Estimated by a model fitted to DFT

cubic Ti3InN(110) on cubic SrTl(100); ML-predicted r²SCAN+rVV10; work of interfacial separation: 2.7 J/m²
Cd(0001)/cubic perovskite-structured KTaO3(110) interface; ML-predicted r²SCAN+rVV10 (remark: this method failed a lab check: a work of adhesion's change between two substrates); work of separation (WoS): 0.5 J/m²
Sc(0001)/CrB-structured YSi(010) interface; ML-predicted r²SCAN+rVV10 (remark: this method has passed no lab check, and failed one on pairs that react); work of separation (WoS): 2 J/m²
tetragonal Sn(101) on cubic BeS(111)B; ML-predicted r²SCAN+rVV10 (remark: this method failed a lab check: work of separation); work of interfacial separation: 0.8 J/m²
Pnma HfSi(210) on P21/m TiS3(001); ML-predicted r²SCAN+rVV10 (remark: this method failed a lab check: work of separation); work of interfacial separation: 1.2 J/m²
cubic Lu2Ti2O7(110) on cubic Rb2PbCl6(110); ML-predicted r²SCAN+rVV10; work of interfacial separation: 0.5 J/m²
tetragonal NbPd3(001) on orthorhombic Pd3Te2(010); ML-predicted r²SCAN+rVV10; work of interfacial separation: 3.4 J/m²
tetragonal Pt3Ge(101) on trigonal BaSb2O6(11-20); ML-predicted r²SCAN+rVV10 (remark: this method failed a lab check: work of separation); work of interfacial separation: 1.4 J/m²
orthorhombic Sr2Si(001) on cubic LiCl(100); ML-predicted r²SCAN+rVV10; work of interfacial separation: 0.4 J/m²
tetragonal PrSF(001) on cubic CeO2(110); ML-predicted r²SCAN+rVV10; work of interfacial separation: 1 J/m²
I4/mmm Y2BiO2(103) on P63/mmc Tm(0001); ML-predicted r²SCAN+rVV10; work of interfacial separation: 2.2 J/m²
hexagonal HfB2(10-11) on hexagonal YCu5(11-21); ML-predicted r²SCAN+rVV10; work of interfacial separation: 3.4 J/m²